Surrogate-model predictions

Q: What does ML-estimated r2SCAN+rVV10 give for W(100) (Pm-3n)/TbHg(100) (Pm-3m)?
A: The ideal work of separation is 4.09 J/m².

Q: What does ML-estimated r2SCAN+rVV10 give for Ag(111) (Fm-3m)/SrTiO3(100) (Pm-3m) (remark: this method failed a lab check: work of separation)?
A: The ideal work of separation is 0.94 J/m².

Q: What does ML-estimated r2SCAN+rVV10 give for CuInSe2(110) (I-42d)/LaSeF(0001) (P63/mmc)?
A: The ideal work of separation is 0.7 J/m².

Task: estimate the ML-estimated r2SCAN+rVV10 result for HfO2(10-1) (P21/c)/MgSiN2(100) (Pna21).
Answer: ideal work of separation 2.53 J/m²

Task: estimate the ML-estimated r2SCAN+rVV10 result for Pm-3m YAg(110) on R-3m Ba2NF(10-14) (remark: this method failed a lab check: work of separation).
Answer: ideal work of separation 1.17 J/m²

Task: estimate the ML-estimated r2SCAN+rVV10 result for Zn2SnO4(010) (Imma) [spinel (110)]/AlInAs2(100) (P-4m2) [zincblende (110)].
Answer: ideal work of separation 2.37 J/m²

Task: estimate the ML-estimated r2SCAN+rVV10 result for P-4m2 AlInAs2(100) [zincblende (110)] on P21/c As2Se3(010).
Answer: ideal work of separation 0.46 J/m²

Q: What does ML-estimated r2SCAN+rVV10 give for TaC(100) (Fm-3m)/Ge2Sb2Te5(0001) (P-3m1) (remark: this method failed a lab check: work of separation)?
A: The ideal work of separation is 0.7 J/m².